A fitted model's guesses for real and hypothetical materials (not calculations).

formula	symmetry	case	functional	remark	result
Sc4AlCr3Ge4C2	P2	-	ML-GGA-PBEsol	-	formation energy -0.54 eV per atom
Ca2HfMn7O18	R-3m	-	ML-r2SCAN+U+rVV10	-	estimated band gap 2.12 eV
P-3m1 Ag2F(10-10) on P4/nmm LaOCl(001)	-	-	ML-r2SCAN+rVV10 with HSE06 band edges	this method failed a lab check	electron barrier 2.73 eV
Ni in Au at 700 K	-	-	ML-r²SCAN	-	free energy of segregation to grain boundaries -0.17 eV
Y3Tl4Sn4BiS12	P-1	-	ML-HSE06	-	electronic permittivity 9.1
Ti–Hf–Al–O glass (17.6 at.% Ti, 9.7 at.% Hf, 7.3 at.% Al and 65.5 at.% O)	-	-	ML-r2SCAN+rVV10	a learned potential made the glass	formation energy -3.41 eV/atom
cubic Ba3SnO(100)/tetragonal ZnSiAs2(100)	-	-	ML-r2SCAN+rVV10 with HSE06 band edges	this method failed a lab check	electron barrier 1.07 eV
Ba4AgCu	P2_1/m	-	ML-r²SCAN	-	estimated band gap 0.00 eV
Na3SbTeSeS2	Pnma	(0 1 1) surface plane	ML-r²SCAN	-	surface energy 0.23 J/m²
amorphous Zn65Ga29W6 oxide	-	-	ML-r2SCAN+rVV10	a learned potential made the glass	formation energy -1.77 eV/atom
Nd2Sc2TeAs6O20	P-4	-	ML-r²SCAN	-	static dielectric constant 15.0
Ga0.875In0.125As–Al0.5625Ga0.4375As0.8125P0.1875 heterointerface, coherently strained to (001)-oriented GaSb	-	-	ML-HSE06 with spin–orbit coupling	this method failed a lab check	electron barrier from the first layer into the second 0.55 eV
NiPdTaTe3	P2_1/m	(0 0 1) surface plane	ML-r2SCAN+rVV10	-	work function 4.77 eV
SrYSn2Ir2Ru2	C2	-	ML-r²SCAN	-	formation energy -0.45 eV per atom
Ni(111)/monolayer HfSe2 contact	-	-	ML-r2SCAN+rVV10 with HSE06 band edges	this method failed a lab check	electron barrier 0.23 eV
rhombohedral LiCoO2(0001)/cubic ZnSe(100) interface, coincidence cell 2	-	-	ML-r2SCAN+rVV10 with HSE06 band edges	-	valence offset (film less substrate) -1.04 eV
cadmium metaniobate (CdNb2O6)	Fm-3m	-	ML-r2SCAN+rVV10	-	formation energy -2.55 eV per atom
CaLaYPo4	Cm	-	ML-r²SCAN	-	bulk modulus 28.8 GPa
Ba4Cu	P6_3/mmc	-	ML-r²SCAN	-	plasma frequency 1.61 eV
amorphous silicon-antimony-tellurium (6 at.% Si, 32 at.% Sb and 62 at.% Te)	-	-	an ML model of a learned potential	-	density 5.70 g/cm³
PbFeF4	Pnc2	-	ML-HSE06	-	estimated band gap 3.42 eV
MgZn2O3	Imm2	Gd_Zn center	ML-DD-RSH-CAM	further charges may be stable; 4f levels left out	transition level above valence band (+1/0) 4.75 eV
Sn0.125Ge0.875–Ge0.3125Si0.6875 heterointerface, coherently strained to (110)-oriented GaAs	-	-	ML-HSE06 with spin–orbit coupling	this method failed a lab check	hole barrier from the first layer into the second 0.69 eV
Ti2Si3Ni2Ge3Rh2	I4mm	neutral V_Ti center, Ti-rich	ML-r²SCAN	-	formation energy 2.30 eV
a-SiO2/a-HfO2 heterostructure with a ternary oxide interlayer of 50 cation% Gd and 50 cation% La at a cation sheet density of 3.6×10¹⁴ cm⁻²	-	-	ML-r²SCAN	a learned potential made the glass; this method failed a lab check; the HfO2 is largely crystalline	threshold shift -0.561 V
a-Zr0.9Be0.1O1.9/monolayer MoTe2 interface	-	-	ML-r2SCAN with hybrid band edges	a learned potential made the glass; this method failed a lab check	electron barrier 1.39 eV
La5Co2Sb	I4/mcm	-	ML-r²SCAN	-	formation energy -0.35 eV per atom
SiAsS glass (atomic ratio Si:As:S = 26:10:64)	-	-	ML-r2SCAN+D3	a learned potential made the glass	formation energy -0.50 eV/atom
CuMnO3	P-1	-	ML-HSE06	-	electronic permittivity 6.70
Si–B–Ca–Al–O glass (21 at.% Si, 5.5 at.% B, 5.2 at.% Ca, 5.2 at.% Al and 63.2 at.% O)	-	-	ML-r²SCAN	a learned potential made the glass	static dielectric constant 5.42
amorphous Li79Na14Ta7 oxide	-	-	ML-r2SCAN+rVV10	a learned potential made the glass	density 3.15 g/cm³
EuTl2H6C2Cl8	P21/m	-	ML-HSE06	-	estimated band gap 1.59 eV